Surrogate-model predictions

[ML-predicted r²SCAN+rVV10] cubic Nb3Sn (111)/pyrochlore Bi2Ir2O7 (111) interface: work of separation = 3.58 J/m^2
[ML-predicted r²SCAN+rVV10] cubic LaPb3 (100)/ferroelectric orthorhombic HfO2 (100) interface (remark: this method failed a lab check: work of separation): work of separation = 1.22 J/m^2
[ML-predicted r²SCAN+rVV10] cubic HfRu (100)/4H SiC (10-10) interface (remark: this method failed a lab check: work of separation): work of separation = 4.63 J/m^2
[ML-predicted r²SCAN+rVV10] cubic Ir (110)/hexagonal LiO (10-10) interface (remark: this method failed a lab check: work of separation): work of separation = 0.99 J/m^2
[ML-predicted r²SCAN+rVV10] CuPd (110) on TiO2-terminated cubic perovskite-type SrTiO3 (001) (remark: this method failed a lab check: a work of adhesion's change between two substrates): work of separation = 1.33 J/m^2
[ML-predicted r²SCAN+rVV10] tetragonal Mo5Ge3 (101)/cubic MnS (100) interface (remark: this method failed a lab check: work of separation): work of separation = 1.65 J/m^2
[ML-predicted r²SCAN+rVV10] fcc Co (110)/rock-salt TbN (100) interface (remark: this method failed a lab check: work of separation): work of separation = 2.57 J/m^2
[ML-predicted r²SCAN+rVV10] rhombohedral LiRhO2 (10-14)/monoclinic Ba2ZnO3 (001) interface: work of separation = 1.24 J/m^2
[ML-predicted r²SCAN+rVV10] P42/mnm NiF2(101) on Pnnm FeSe2(101): work of separation = 0.38 J/m^2
[ML-predicted r²SCAN+rVV10] Pb (111) on HfO2 (100) (polar orthorhombic hafnia type) (remark: this method failed a lab check: a work of adhesion's change between two substrates): work of separation = 0.48 J/m^2
[ML-predicted r²SCAN+rVV10] fcc Ag (111)/orthorhombic Ni3B (001) interface: work of separation = 2.76 J/m^2
[ML-predicted r²SCAN+rVV10] tetragonal WSi2 (101)/rhombohedral Al2O3 (0001) interface (remark: this method failed a lab check: work of separation): work of separation = 1.46 J/m^2